Surrogate-model predictions

formula	theory	remark	work of separation [J/m2]
P63/mmc Zr2InN(0001) on F-43m GaSb(110)	ML-r2SCAN+rVV10	this method failed a lab check: work of separation	2.6
hexagonal CdSe(112̄0)/PbTe(100) interface	ML-r2SCAN+rVV10	-	0.3
I4/mmm MoSi2(110) on P-3m1 CaO2H2(0001)	ML-r2SCAN+rVV10	this method failed a lab check: work of separation	0.5
Pd₂B(101)/HfSiO₄(101) interface	ML-r2SCAN+rVV10	this method failed a lab check: work of separation	1.2
SrAg₅(101̄0)/RuAl(100) interface	ML-r2SCAN+rVV10	-	2.8
R-3m Bi4Se3(0001) on F-43m AlSb(111)B	ML-r2SCAN+rVV10	this method failed a lab check: work of separation	0.5
P4/nmm Ta2Se(001) on Fd-3m MgSc2S4(100)	ML-r2SCAN+rVV10	this method failed a lab check: work of separation	0.3
ZnTe(110)/AlNbO₄(110) interface	ML-r2SCAN+rVV10	-	0.6
F-43m AlSb(110) on P21/c As2Se3(010)	ML-r2SCAN+rVV10	-	0.5
CrB(111)/Ni₃Sn₄(100) interface	ML-r2SCAN+rVV10	-	3.2
Y(0001) deposited on spinel-type MgGa₂O₄(001)	ML-r2SCAN+rVV10	this method failed a lab check: a work of adhesion's change between two substrates	2.1
La(001) deposited on Si-ended W5Si3-type Mo₅Si₃(110)	ML-r2SCAN+rVV10	this method has passed no lab check, and failed one on pairs that react	2.7
CuZn(110) on YTaO4(−111) (M′-fergusonite structure)	ML-r2SCAN+rVV10	this method failed a lab check: a work of adhesion's change between two substrates	0.7
CoAl(110)/CrB(010) interface	ML-r2SCAN+rVV10	-	4.7
Ni₃S₂(011̄2)/BiGaO₃(001) interface	ML-r2SCAN+rVV10	this method failed a lab check: work of separation	1.3
La(001) deposited on Al₂O₃(100) (β-gallia type)	ML-r2SCAN+rVV10	this method failed a lab check: a work of adhesion's change between two substrates	0.6
Ba₂BiSbO₆(101̄4)/InOF(101) interface	ML-r2SCAN+rVV10	-	1.6
LaP(100)/Cu₂CdSnTe₄(101) interface	ML-r2SCAN+rVV10	-	0.8
CrB(010)/MnAs(101̄0) interface	ML-r2SCAN+rVV10	-	3
YCuS₂(101)/Bi₂O₂S(021) interface	ML-r2SCAN+rVV10	-	1.1
Mo₂C(010)/YbSi₂(112̄1) interface	ML-r2SCAN+rVV10	-	3.5
P-6m2 WC(10-11) on Fm-3m Ni(100)	ML-r2SCAN+rVV10	-	4.6
Ra(110)/YF₃(010) interface	ML-r2SCAN+rVV10	this method failed a lab check: work of separation	0.5
Ir(100)/SrS(100) interface	ML-r2SCAN+rVV10	this method failed a lab check: work of separation	1.6
CuNbO₃(110)/SnTe(110) interface	ML-r2SCAN+rVV10	-	0.6
AuSn₄(010)/Hf(101̄0) interface	ML-r2SCAN+rVV10	-	2.8
BiPO₄(101̄0)/t-HfO₂(101) interface	ML-r2SCAN+rVV10	-	1.3
TiAl(101) deposited on Ti-ended tetragonal perovskite-type PbTiO₃(100)	ML-r2SCAN+rVV10	this method failed a lab check: a work of adhesion's change between two substrates	2.2
Ni₃Ge(100)/LaNi₂(110) interface	ML-r2SCAN+rVV10	-	3.9
Ni₃Si(111)/AlSb(111)A interface	ML-r2SCAN+rVV10	this method failed a lab check: work of separation	2.1
CoSb₃(110)/HfPdSn(110) interface	ML-r2SCAN+rVV10	-	2.6
Ti₆O(0001)/TaAs₂(101̄) interface	ML-r2SCAN+rVV10	-	3.3